In₀.₅₆₂₅Al₀.₀₆₂₅Ga₀.₃₇₅As/In₀.₆₂₅Al₀.₃₇₅As₀.₈₁₂₅P₀.₁₈₇₅ heterostructure on InP(110) by ML-HSE06 + spin-orbit coupling (remark: this method failed a lab check) → band offset CBM(In₀.₆₂₅Al₀.₃₇₅As₀.₈₁₂₅P₀.₁₈₇₅) − CBM(In₀.₅₆₂₅Al₀.₀₆₂₅Ga₀.₃₇₅As) 0.39 eV